Estimates, from a fitted model

# ML-estimated bulk modulus [GPa]; ML-estimated average volume per atom [Å^3]; ML-estimated thermal conductivity [W/(cm K)]; ML-estimated formation enthalpy [eV atom⁻¹]; ML-estimated Young's modulus [GPa]
K9Sb5Pd9S26: 23.7, 24.9, 0.0147, -0.70, 29.9
MnSiSe3: 37.0, 23.3, 0.0315, -0.70, 48.4
NaTiGe2O6: 94, 12.04, 0.0363, -2.36, 133
Ca2FeH6: 62, 9.69, 0.0417, -0.57, 115
PAuS2: 24.8, 21.6, 0.0191, -0.20, 30.9
LaNi0.1Al0.9O3: 191, 11.01, 0.064, -3.61, 267
CeBa2O4: 86, 18.40, 0.0216, -3.36, 109
Sr3Cu2As4: 58, 23.8, 0.0195, -0.86, 82